- Pt (001) deposited on ZrN (001): ML-r2SCAN+rVV10 (remark: this method failed a lab check) equilibrium wetting angle θeq 48 deg
- Ba10V3O12(SbO4)3F2 [P-6]: ML-r2SCAN meta-GGA non-SOC r2SCAN band gap 3.87 eV